Surrogate-model predictions

The (Mn_i + Mn_i) complex in C-type Sc2O3 was studied in ML-estimated HSE, where its association energy (energy released on pairing) for Fermi level at the conduction band minimum equals 0.29 eV.